Machine-learning estimates, not calculations

With surrogate HSE06, we obtain for the 1NN complex of one N atom in an interstitial position with a single Zn atom replacing Mg in rock-salt MgO (remark: shallow levels aren't counted) a 0/-1 level, VBM-referenced of 3.17 eV.